Surrogate-model predictions

α-quartz SiO2 in P3221, N substituting for O next to a Cr atom at an interstitial site by ML-predicted HSE06 => charge-conserving binding energy for N_O(0) + Cr_i(+2) → N_O–Cr_i(+2) 1.18 eV
sapphire (Al2O3), C on Al's site next to Sn on Al's site by estimated HSE06 => fixed-charge binding energy for C_Al(-1) + Sn_Al(-1) → C_Al–Sn_Al(-2) 2.34 eV
wurtzite AlN in P63mc, Ga on N's site next to S on N's site by ML-HSE06 => binding energy with pair and constituents neutral 2.36 eV
InGaZnO4 in P2/m, Al-on-In substitution immediately neighbouring substitutional La on the Zn site, an ordered alloy by ML-predicted HSE06 => pair binding energy for a Fermi level at mid-gap 0.23 eV
HfZrO4 in Pc, Sr_Hf-Cr_i pair, an ordered alloy by ML-predicted HSE06 => reaction energy gain for Sr_Hf(-2) + Cr_i(-2) → Sr_Hf–Cr_i(-4) -0.17 eV
zinc-blende CdTe in F-43m, single F interstitial and Ge substituting for Cd on neighbouring sites by ML-HSE06 => binding energy of the pair in charge state -1 0.21 eV
zircon, ZrSiO4, nearest-neighbour pair of F substituting for O and As occupying one O site by surrogate HSE06 => binding energy for E_F pinned at mid-gap 0.91 eV
monoclinic ZrO2 in P21/c, vacancy of O next to interstitial Li by ML-predicted HSE06 => binding energy (positive if they attract) (v_O(+2) + Li_i(+1) → v_O–Li_i(+3)) -0.11 eV
rock-salt MgO, B-on-Mg substitution and the Fe interstitial side by side by estimated HSE06 => binding energy (Fermi level at mid-gap) 0.82 eV
zinc-blende SiGe, Be atom at an interstitial site next to an extra, interstitial H atom, an ordered alloy by estimated HSE06 => binding energy, neutral complex from neutral partners 1.18 eV
diamond cubic Si in Fd-3m, H_i-Mn_i complex by estimated HSE06 => charge-conserving binding energy for H_i(-1) + Mn_i(+1) → H_i–Mn_i(0) 1.9 eV
4H-SiC in P63mc, nearest-neighbour configuration of the In-on-Si substitution and Sr substituting for C by ML-predicted HSE06 => energy gain upon In_Si(-1) + Sr_C(0) → In_Si–Sr_C(-1) 0.86 eV
monoclinic HfO2, Ti_Hf substitution next to an extra, interstitial H atom by surrogate HSE06 => pair binding energy (Ti_Hf(-1) + H_i(+1) → Ti_Hf–H_i(0)) 0.57 eV
hexagonal La2O3, nearest-neighbour configuration of a single C atom replacing O and Lu at a site normally held by La by ML-predicted HSE06 => binding energy (positive if they attract) (between neutral defects) 0.42 eV
Cu2O in Pn-3m, Al at a site normally held by Cu in the first coordination shell of a vacancy left by a missing O atom by ML-predicted HSE06 => binding energy at E_F = mid-gap -0.1 eV
rhombohedral LaAlO3, Be on La's site next to Zn on La's site by ML-predicted HSE06 => binding energy (attraction positive) for Be_La(-1) + Zn_La(-3) → Be_La–Zn_La(-4) 0.21 eV
zinc-blende GaAs in F-43m, Ge_Ga-O_As complex by ML-estimated HSE06 => stabilization energy of the pair in Ge_Ga(+1) + O_As(+1) → Ge_Ga–O_As(+2) -0.28 eV
cubic BN, one Si atom in place of a host N atom immediately neighbouring Zn occupying one B site by ML-estimated HSE06 => binding energy (positive if they attract) (Si_N(+1) + Zn_B(-1) → Si_N–Zn_B(0)) 1.26 eV
CuAu-I ordered InGaAs2 in P-4m2, complex of chlorine at an arsenic site and sulfur on the arsenic site, an ordered alloy by ML-estimated HSE06 => charge-neutral pair binding energy 0.26 eV
β-Ga2O3, complex of the Ga monovacancy and Cu at an interstitial site at nearest-neighbour separation by ML-predicted HSE06 => binding energy (positive if they attract) (v_Ga(0) + Cu_i(+2) → v_Ga–Cu_i(+2)) 2.47 eV
cubic Y2O3, Be on Y's site next to C on O's site by surrogate HSE06 => binding energy associated with Be_Y(-1) + C_O(-2) → Be_Y–C_O(-3) -0.01 eV
wurtzite ZnO in P63mc, missing zinc atom next to a Co_i interstitial by ML-predicted HSE06 => charge-conserving binding energy for v_Zn(0) + Co_i(+2) → v_Zn–Co_i(+2) 3.22 eV
wurtzite GaN in P63mc, Sr_Ga-V_Ga pair by surrogate HSE06 => binding energy with the Fermi level at the conduction band's bottom -0.55 eV
diamond, Be at an interstitial site paired with an extra N atom between lattice sites at nearest-neighbour distance by ML-HSE06 => binding energy (positive if they attract) (between neutral defects) 4.09 eV
zinc-blende AlAs, C on Al's site next to interstitial H by surrogate HSE06 => fixed-charge binding energy (q = 0) 1.8 eV
rutile GeO2, Sn on Ge's site next to interstitial N by surrogate HSE06 => fixed-charge binding energy for Sn_Ge(0) + N_i(-1) → Sn_Ge–N_i(-1) 0 eV
2H-MoS2 in P63/mmc, In at a Mo site paired with a Ti_Mo substitution by estimated HSE06 => binding energy with pair and constituents neutral 0.13 eV
alpha-Ge, interstitial Cl atom next to P at a site normally held by Ge by surrogate HSE06 => binding energy (positive if they attract) (between neutral defects) 0.68 eV
zinc-blende BAs, 1NN complex of the N-on-As substitution with C occupying one As site by ML-predicted HSE06 => binding energy, neutral complex from neutral partners 0.01 eV
rutile TiO2 in P42/mnm, first-neighbour pair formed by the Hf-on-Ti substitution and one Re atom in place of a host Ti atom by estimated HSE06 => reaction energy gain for Hf_Ti(0) + Re_Ti(-1) → Hf_Ti–Re_Ti(-1) 0.04 eV
α-SnO in P4/nmm, nearest-neighbour configuration of the S-on-O substitution and the Si-on-O substitution by ML-estimated HSE06 => reaction energy gain for S_O(0) + Si_O(0) → S_O–Si_O(0) 0.41 eV
bulk 2H-WS2, In_W-Mn_W pair by surrogate HSE06 => pair binding energy at total charge -2 0.08 eV